Rough figures, taken from calculations and perturbed at random.

The short answer is that the approximate r2SCAN E_bind (isolated defects minus complex) for N(O)[+3] + V(La)[−2] ⇌ (N(O)–V(La))[+1] for N substituting for O complexed with a La vacancy in rhombohedral lanthanum aluminate is 3.4 eV.
For Ca substituting for Ga complexed with Li substituting for Ga in monoclinic gallium oxide (remark: the host may rearrange around Ca_Ga–Li_Ga(+1)), the charge-state transition level (0/+1) referenced to the VBM expected from approximate PBE0 is 1.0 eV.
[approximate HSE06 + spin-orbit coupling] The valence band offset E_v(first layer) − E_v(second layer) for InP/Hg0.125Zn0.875Se0.5Te0.5 on InP(110) is -0.25 eV.
Approximate r2SCAN predicts the metastable charge-state transition level (0/+1) referenced to the VBM for a Sb vacancy complexed with an interstitial H atom in zinc blende gallium antimonide (F4̄3m) (remark: v_Sb–H_i can rearrange into a lower defect) to be about -0.6 eV.
Evaluating the E(interstitial at interface) − E(main interface site) for N substituting for Ge or Si at the Ge/Si(111) heterointerface (1.95×10¹⁴ per cm²) (remark: another sort of site lies lower) with approximate r2SCAN gives -0.27 eV.
System: Mg substituting for Zr complexed with an interstitial F atom in monoclinic zirconia (P2₁/c) (remark: Mg_Zr–F_i(-1) can rearrange into a lower defect; Mg_Zr–F_i can rearrange into a lower defect; the host may rearrange around F_i(0); F_i can rearrange into a lower defect); functional: approximate HSE06; E_bind (isolated defects minus complex) for neutral defects: about 0.64 eV.
Approximate r2SCAN with hybrid band edges puts the conduction band discontinuity (insulator relative to the semiconductor) for amorphous ScYO3 on GaAs (remark: a learned potential made the glass; this method failed its lab check) at about 2.56 eV.
Evaluating the charge-state transition level (+4/+6) under the CBM for N substituting for O complexed with Zn substituting for Ga in β-gallium oxide (remark: N_O–Zn_Ga(+6) is lower with its parts further apart; N_O–Zn_Ga(+6) may not be converged; the host may rearrange around N_O–Zn_Ga(+4)) with approximate HSE06 gives 3.97 eV.
Our approximate r2SCAN+rVV10 with HSE06 band edges estimate of the conduction band offset E_c(top layer) − E_c(bottom layer) for HfNI on PtSTe is about -0.23 eV.
We consider migration of the Se(Si)–V(Si) pair in silicon carbide (P6₃mc, 4H, charge state -2), for which the approximate HSE06 max. E_TS over solute jumps is 5.8 eV.
With the approximate HSE06 + spin-orbit coupling functional, the conduction band offset E_c(second layer) − E_c(first layer) for the Zn₀.₇₅Cd₀.₂₅S₀.₈₁₂₅Se₀.₁₈₇₅/ZnCdS (Zn content 68.75%) interface on Zn₀.₆₈₇₅Cd₀.₃₁₂₅S(001) works out to -0.07 eV.
For the E_bind (isolated defects minus complex) for Sr(Zr)[0] + Ta(Zr)[+1] ⇌ (Sr(Zr)–Ta(Zr))[+1] of Sr substituting for Zr complexed with Ta substituting for Zr in monoclinic zirconia (remark: the host may rearrange around Sr_Zr–Ta_Zr(+1); the host may rearrange around Sr_Zr(0)), approximate HSE06 yields -0.16 eV.
Turning to migration of the Mn interstitial in silicon nitride (P6₃/m, β-phase, charge state +2, unpaired electrons: 5), the approximate r2SCAN migration barrier along [0 0 1] amounts to 0.13 eV.
With exchange and correlation described by approximate r2SCAN, the ΔE_m for migration in the (0 0 1) plane for Mo migration by the interstitial mechanism in LiTaO3 (R3c, rhombohedral, charge +6) (remark: In r2SCAN the search met a form with two or more host atoms on other elements' sites, 2.7 eV under the path's top; The lowest form's or the saddle's largest moves, in the smaller cell and then in HSE06, add up to over 0.8 Å, so HSE06's value is less sure) is about 4.70 eV.
Result for P replacing As at the interface between Al₀.₅Ga₀.₅As and the GaAs(001) substrate (1.56×10¹⁴ per cm²), approximate r2SCAN level, change in the band offsets of Al₀.₅Ga₀.₅As relative to GaAs: 0.00 eV.
Approximate HSE06 | an interstitial H atom in rhombohedral lanthanum aluminate | metastable charge-state transition level (0/+1) referenced to the VBM | about 4.94 eV
For the segregation energy from bulk InP of interstitial H at the In₀.₅Ga₀.₅As/InP(001) interface (1.43×10¹⁴ per cm²), approximate HSE06 yields 0.06 eV.
The approximate HSE06 result for the segregation energy from bulk GaP of Cu in an interfacial interstitial site of the GaP/Si(001) heterostructure (1.69×10¹⁴ per cm²) is about -0.7 eV.
